Estimates, from a fitted model

Table. ML-estimated lattice constant a [angstroms].
tetragonal Ta0.56Nb1.44Se (P4/nmm, no. 129) = 3.611
Rb4BaTe3O12 (Im-3m) = 7.34
LaIr9Si4 (I4/mcm) = 8.14
Ce2RuCd0.04Zn3.96 (P4/nmm) = 8.12
cubic Cr0.89Zr0.11H2 (Fm-3m, no. 225) = 5.256
Re0.5W0.5B2 (P63/mmc) = 2.961
YSbTe (P4/nmm) = 4.257
tetragonal Na2La2Zr3O10 (I4/mmm, no. 139) = 4.132
hexagonal La2Co12N7 (P-6, no. 174) = 7.89
cubic CeFe4Sn12 (Im-3, no. 204) = 8.67
tetragonal Hf5Ni4Ga (P4_2/m, no. 84) = 6.64
hexagonal SmCr0.9207W0.0093Ge3 (P6_3/mmc, no. 194) = 6.38
hexagonal KIn3H10 (P6_3mc, no. 186) = 7.09
cubic Ba3.67Nd0.33Bi3 (I-43d, no. 220) = 12.08
tetragonal Sr2Si2Sb2OCl2 (I4/mmm, no. 139) = 6.110
Tb0.7Nd0.3S2 (Fd-3m) = 6.91
trigonal SmSr2As2 (P-3m1, no. 164) = 5.792
cubic Mg2IrO4 (Fd-3m, no. 227) = 8.77
La0.4Y0.6CoSi (P4/nmm) = 4.134
tetragonal Zn0.48Fe0.52Cu2GeSe4 (I-42m, no. 121) = 5.702
CoMoF6 (R-3) = 5.145
DyZrBi (F-43m) = 4.614
hexagonal La2Cu (P6_222, no. 180) = 7.47
Gd5Al5Pb (P-6m2) = 7.12